Estimates for ideal, clean interfaces

| compound | method | remark | result |
|---|---|---|---|
| I4/mcm Ni2B(110) on Pca21 ZrO2(100) | surrogate r2SCAN+rVV10 | this method failed a lab check: work of separation | work of interfacial separation 1.78 J m-2 |
| hexagonal BaAg5(10-10) on top of cubic BaO(100) | surrogate r2SCAN+rVV10 | this method failed a lab check: work of separation | work of interfacial separation 0.66 J m-2 |
| Ir(111) bonded to YSi(111) | surrogate r2SCAN+rVV10 | this method has passed no lab check, and failed one on pairs that react | work of separation (WoS) 3.98 J m-2 |
| tetragonal Rb2HgO2(001) on top of monoclinic NdS2(010) | surrogate r2SCAN+rVV10 | - | work of interfacial separation 0.57 J m-2 |